Machine-learning estimates, not calculations

Task: estimate the ML-estimated r2SCAN result for B on the Si site paired with a Si vacancy [+1] in Si (diamond-cubic).
Answer: migration barrier 2.2 eV